Surrogate-model predictions

monoclinic HfO2 (P21/c), complex of In substituting for Hf and Se replacing an O atom by ML-predicted HSE06 (remark: shallow levels aren't counted) => location of ε(+7/+5) above the valence band edge 0.4 eV